Estimated by a model fitted to DFT

Compound  Symmetry  Case  Theory  Remark  Result
HfZrO4  Pc  vacancy–lithium defect pair (Va_Hf–Li_Zr), long-range-ordered alloy  ML-HSE  shallow levels aren't counted  (0/1−) charge transition level above the VBM 1.1 eV
cubic Y2O3  Ia-3  Hf on Y's site next to interstitial Na  estimated HSE  shallow levels aren't counted  (1+/0) charge transition level above the VBM 5.09 eV
wurtzite AlN  P63mc  silicon–iron defect pair (Si_Al–Fe_Al)  ML-predicted HSE  shallow levels aren't counted  (1+/0) charge transition level above the VBM 2.74 eV
sinoite (Si2N2O)  -  strontium–sulfur defect pair (Sr_Si–S_O)  ML-predicted HSE  shallow levels aren't counted  (2+/1+) charge transition level above the VBM 1.08 eV
α-Al2O3  R-3c  sulfur–hafnium defect pair (S_O–Hf_Al)  ML-estimated HSE  shallow levels aren't counted  (2+/1+) charge transition level above the VBM 1.29 eV
zinc blende AlAs  -  zinc–oxygen defect pair (Zn_Al–O_As)  ML-predicted HSE  shallow levels aren't counted  (0/2−) charge transition level above the VBM 1.87 eV
cubic Sc2O3  Ia-3  As on O's site next to La on Sc's site  estimated HSE  shallow levels aren't counted  (2+/1+) charge transition level above the VBM 2.15 eV
3C-SiC  F-43m  zinc–germanium defect pair (Zn_C–Ge_Si)  surrogate HSE  shallow levels aren't counted  (0/1−) charge transition level above the VBM 1.09 eV
wurtzite GaN  P63mc  zinc–potassium defect pair (Zn_Ga–K_Ga)  ML-estimated HSE  shallow levels aren't counted  (1−/2−) charge transition level above the VBM 1.54 eV
c-Si  -  nitrogen–vacancy defect pair (N_i–Va_Si)  surrogate HSE  shallow levels aren't counted  (1+/0) charge transition level above the VBM 0.29 eV
monoclinic ZrO2  -  calcium–barium defect pair (Ca_Zr–Ba_Zr)  ML-estimated HSE  shallow levels aren't counted  (2−/4−) charge transition level above the VBM 2.27 eV
zinc-blende GaAs  F-43m  Al on Ga's site next to As on Ga's site  ML-estimated HSE  shallow levels aren't counted  (1+/0) charge transition level above the VBM 0.8 eV
baddeleyite-type HfO2  -  hafnium–silver defect pair (Hf_i–Ag_Hf)  ML-predicted HSE  shallow levels aren't counted  (1−/2−) charge transition level above the VBM 5.28 eV
cubic diamond (C)  -  cobalt–carbon defect pair (Co_i–C_i)  surrogate HSE  shallow levels aren't counted  (0/1−) charge transition level above the VBM 3.57 eV
monoclinic Ga2O3  -  chlorine–nitrogen defect pair (Cl_i–N_O)  estimated HSE  shallow levels aren't counted  (2+/1+) charge transition level above the VBM 1.49 eV
β-Si3N4  -  carbon–barium defect pair (C_N–Ba_Si)  ML-HSE  shallow levels aren't counted  (2−/3−) charge transition level above the VBM 4.02 eV
zinc-blende SiGe  F-43m  As on Si's site next to Pd on Ge's site, an ordered alloy  ML-HSE  shallow levels aren't counted  (1+/0) charge transition level above the VBM 0.27 eV
BN  F-43m  silicon–lutetium defect pair (Si_B–Lu_B)  estimated HSE  shallow levels aren't counted  (1+/1−) charge transition level above the VBM 5.24 eV
InGaZnO4  P2/m  vacancy–indium defect pair (Va_Zn–In_O), long-range-ordered alloy  surrogate HSE  shallow levels aren't counted  (5+/3+) charge transition level above the VBM 0.63 eV
HfSiO4  I41/amd  La on Si's site next to N on O's site  estimated HSE  shallow levels aren't counted  (1+/0) charge transition level above the VBM 1.94 eV
rutile GeO2  P42/mnm  W on Ge's site next to interstitial Co  surrogate HSE  shallow levels aren't counted  (2+/1+) charge transition level above the VBM 2.67 eV
anatase TiO2  I41/amd  cobalt–yttrium defect pair (Co_i–Y_Ti)  surrogate HSE  shallow levels aren't counted  (1+/0) charge transition level above the VBM 2.86 eV
alpha-quartz SiO2  -  complex of the vanadium interstitial and an oxygen interstitial  estimated HSE  shallow levels aren't counted  (0/1−) charge transition level above the VBM 4.6 eV
2H-WSe2  P63/mmc  Li on W's site next to Li on W's site  ML-HSE  shallow levels aren't counted  (2−/3−) charge transition level above the VBM 1.3 eV
2H-MoS2  P63/mmc  Mg on Mo's site next to Se on S's site  ML-HSE  shallow levels aren't counted  (2−/3−) charge transition level above the VBM 1.05 eV
cuprite Cu2O  -  sulfur–nitrogen defect pair (S_O–N_O)  ML-HSE  shallow levels aren't counted  (0/1−) charge transition level above the VBM 0.83 eV
zinc blende InP  -  chlorine–carbon defect pair (Cl_P–C_In)  ML-predicted HSE  shallow levels aren't counted  (1+/0) charge transition level above the VBM 1.28 eV
bixbyite In2O3  Ia-3  Ti on In's site next to interstitial Cr  surrogate HSE  shallow levels aren't counted  (4+/3+) charge transition level above the VBM 0.97 eV
ceria (CeO2)  Fm-3m  vacancy–yttrium defect pair (Va_O–Y_Ce)  estimated HSE  shallow levels aren't counted  (2+/1+) charge transition level above the VBM 0.52 eV
zinc blende GaP  F-43m  nickel–zinc defect pair (Ni_i–Zn_Ga)  ML-estimated HSE  shallow levels aren't counted  (0/1−) charge transition level above the VBM 1 eV
2H-WS2  -  yttrium–molybdenum defect pair (Y_W–Mo_W)  estimated HSE  shallow levels aren't counted  (0/1−) charge transition level above the VBM 0.24 eV